Estimates for ideal, clean interfaces

Cmcm HfTe5(010) on I4/mmm Th2N2Te(101)
functional: ML-predicted r2SCAN+rVV10
remark: this method failed a lab check: work of separation
work of separation: 0.52 J/m²

Cd (0001) [P6_3/mmc]/W (111) [Im-3m]
functional: ML-predicted r2SCAN+rVV10
work of separation: 2.5 J/m²

VH2 (110) [Fm-3m]/Ir (111) [Fm-3m]
functional: ML-predicted r2SCAN+rVV10
work of separation: 4.3 J/m²

AlB2 (0001) [P6/mmm]/Rb2Se (111) [Fm-3m]
functional: ML-predicted r2SCAN+rVV10
remark: this method failed a lab check: work of separation
work of separation: 0.31 J/m²